Estimated by a model fitted to DFT

{"compound": "4H-SiC", "system": "Li–Na complex (Li_i–Na_i)", "method": "ML-predicted HSE06", "E_bind (positive means attraction) for n-type limit, E_F = E_c [eV]": 1.08}